Machine-learning estimates, not calculations

Within surrogate r²SCAN+rVV10, TaB(111) with a Cu₃Au(111) overlayer (remark: this method has passed no lab check, and failed one on pairs that react) is found to have a reversible work per unit area to separate the interface into two free surfaces of 3.42 J m⁻².
Within surrogate r²SCAN+rVV10, Pmmn Cu3Al(021) on P4/mmm TiAlN2(110) [rock salt (100)] is found to have a work per unit area to separate the interface into two free surfaces of 1.61 J m⁻².
HfSi₂(111) with an In(101) overlayer was studied in surrogate r²SCAN+rVV10 (remark: this method has passed no lab check, and failed one on pairs that react), where its reversible work per unit area to separate the interface into two free surfaces equals 1.39 J m⁻².
Within surrogate r²SCAN+rVV10, Pm-3m VIr3(110) on Fm-3m Rh2P(110) is found to have a work per unit area to separate the interface into two free surfaces of 4.6 J m⁻².
Within surrogate r²SCAN+rVV10, a MgAu(110)/TaP(103) stack is found to have a work per unit area to separate the interface into two free surfaces of 1.65 J m⁻².
Within surrogate r²SCAN+rVV10, Pbcn V2C(010) on I41/a BaAu2O4(110) (remark: this method failed a lab check: work of separation) is found to have a work per unit area to separate the interface into two free surfaces of 4.27 J m⁻².
BaSO₄(100) with a Sn(100) overlayer was studied in surrogate r²SCAN+rVV10 (remark: this method failed a lab check: a work of adhesion's change between two substrates), where its reversible work per unit area to separate the interface into two free surfaces equals 0.37 J m⁻².
TiSi-terminated Ti₅Si₃(10−11) with an Au(001) overlayer was studied in surrogate r²SCAN+rVV10 (remark: this method has passed no lab check, and failed one on pairs that react), where its reversible work per unit area to separate the interface into two free surfaces equals 3.16 J m⁻².
Within surrogate r²SCAN+rVV10, a GaAs(100)/Cu₃VSe₄(100) stack is found to have a work per unit area to separate the interface into two free surfaces of 0.94 J m⁻².
Within surrogate r²SCAN+rVV10, a Ni₂Si(001)/K₂S₃(100) stack (remark: this method failed a lab check: work of separation) is found to have a work per unit area to separate the interface into two free surfaces of 1.79 J m⁻².
Within surrogate r²SCAN+rVV10, a VP(10-10)/Cu₂CdGeTe₄(103) stack (remark: this method failed a lab check: work of separation) is found to have a work per unit area to separate the interface into two free surfaces of 0.98 J m⁻².
C2/m Ni3Sn4(20-1) on P4/mmm CuAu(110) was studied in surrogate r²SCAN+rVV10, where its work per unit area to separate the interface into two free surfaces equals 2.23 J m⁻².
Within surrogate r²SCAN+rVV10, a MoGe₂(001)/Zr₃GeO₈(101) stack (remark: this method failed a lab check: work of separation) is found to have a work per unit area to separate the interface into two free surfaces of 1.57 J m⁻².
a Ga₂Se₃(010)/trigonal Si₃N₄(10-10) stack was studied in surrogate r²SCAN+rVV10, where its work per unit area to separate the interface into two free surfaces equals 1.7 J m⁻².
a HfTe₂(0001)/YZn(110) stack was studied in surrogate r²SCAN+rVV10, where its work per unit area to separate the interface into two free surfaces equals 1.32 J m⁻².
a MoB₂(10-11)/LaPd₃(100) stack was studied in surrogate r²SCAN+rVV10, where its work per unit area to separate the interface into two free surfaces equals 3.64 J m⁻².